compound & theory & remark & result \\
\hline
La0.5Bi0.5ScO3/BaSnO3 on LaAl0.25Y0.75O3(001) & an ML model of a dielectric-dependent hybrid + SOC & this method failed a lab check & VBO (La$_{0.5}$Bi$_{0.5}$ScO$_{3}$ − BaSnO$_{3}$) 1.2 eV \\
junction between PbHfO$_{3}$ and Sr$_{0.5}$Pb$_{0.5}$HfO$_{3}$ on a (001) La$_{0.5}$Bi$_{0.5}$Ga$_{0.25}$Sc$_{0.75}$O$_{3}$ substrate & an ML model of a dielectric-dependent hybrid + SOC & this method failed a lab check & VBO (PbHfO$_{3}$ − Sr$_{0.5}$Pb$_{0.5}$HfO$_{3}$) 0.0 eV \\
BiAl0.5Sc0.5O3/SrHf0.75Sn0.25O3 on SrSn0.75Ti0.25O3(001) & an ML model of a dielectric-dependent hybrid + SOC & this method failed a lab check & VBO (BiAl$_{0.5}$Sc$_{0.5}$O$_{3}$ − SrHf$_{0.75}$Sn$_{0.25}$O$_{3}$) 1.1 eV \\
BiAl0.25Sc0.75O3/NaSbO3 on NaNbO3(001) & an ML model of a dielectric-dependent hybrid + SOC & this method failed a lab check & VBO (BiAl$_{0.25}$Sc$_{0.75}$O$_{3}$ − NaSbO$_{3}$) 1.8 eV \\
K0.5Na0.5Ta0.25Nb0.75O3/Ba0.5Sr0.5HfO3 on KNbO3(001) & an ML model of a dielectric-dependent hybrid + SOC & this method failed a lab check & VBO (K$_{0.5}$Na$_{0.5}$Ta$_{0.25}$Nb$_{0.75}$O$_{3}$ − Ba$_{0.5}$Sr$_{0.5}$HfO$_{3}$) 0.3 eV \\
junction between YAl$_{0.5}$Sc$_{0.5}$O$_{3}$ and NaSbO$_{3}$ on a (001) PbTiO$_{3}$ substrate & an ML model of a dielectric-dependent hybrid + SOC & this method failed a lab check & VBO (YAl$_{0.5}$Sc$_{0.5}$O$_{3}$ − NaSbO$_{3}$) 0.6 eV \\
junction between β-(In$_{0.125}$Ga$_{0.875}$)$_{2}$O$_{3}$ and β-Al$_{0.25}$In$_{0.25}$Ga$_{1.5}$O$_{3}$ on a (001) β-Al$_{0.5}$In$_{0.5}$GaO$_{3}$ substrate & an ML model of a dielectric-dependent hybrid + SOC & this method failed a lab check & VBO (β-In$_{0.25}$Ga$_{1.75}$O$_{3}$ − β-Al$_{0.25}$In$_{0.25}$Ga$_{1.5}$O$_{3}$) 0.0 eV \\
junction between Ba$_{0.5}$Pb$_{0.5}$ZrO$_{3}$ and Sr$_{0.5}$Pb$_{0.5}$HfO$_{3}$ on a (001) La$_{0.5}$Bi$_{0.5}$ScO$_{3}$ substrate & an ML model of a dielectric-dependent hybrid + SOC & this method failed a lab check & VBO (Ba$_{0.5}$Pb$_{0.5}$ZrO$_{3}$ − Sr$_{0.5}$Pb$_{0.5}$HfO$_{3}$) -0.2 eV \\
junction between KNbO$_{3}$ and K$_{0.5}$Na$_{0.5}$Ta$_{0.25}$Nb$_{0.75}$O$_{3}$ on a (001) SrZr$_{0.5}$Hf$_{0.5}$O$_{3}$ substrate & an ML model of a dielectric-dependent hybrid + SOC & this method failed a lab check & VBO (KNbO$_{3}$ − K$_{0.5}$Na$_{0.5}$Ta$_{0.25}$Nb$_{0.75}$O$_{3}$) 0.1 eV \\
AgNbO3/LaInO3 on BaSnO3(001) & an ML model of a dielectric-dependent hybrid + SOC & this method failed a lab check & VBO (AgNbO$_{3}$ − LaInO$_{3}$) 0.7 eV \\
junction between β-Al$_{0.25}$In$_{0.5}$Ga$_{1.25}$O$_{3}$ and β-AlIn$_{0.5}$Ga$_{0.5}$O$_{3}$ on a (010) β-AlGaO$_{3}$ substrate & an ML model of a dielectric-dependent hybrid + SOC & this method failed a lab check & VBO (β-Al$_{0.25}$In$_{0.5}$Ga$_{1.25}$O$_{3}$ − β-AlIn$_{0.5}$Ga$_{0.5}$O$_{3}$) 0.2 eV \\
β-Al0.5In0.25Ga1.25O3/β-Al1.25In0.5Ga0.25O3 on β-Al1.25In0.25Ga0.5O3(010) & an ML model of a dielectric-dependent hybrid + SOC & this method failed a lab check & VBO (β-Al$_{0.5}$In$_{0.25}$Ga$_{1.25}$O$_{3}$ − β-Al$_{1.25}$In$_{0.5}$Ga$_{0.25}$O$_{3}$) 0.2 eV \\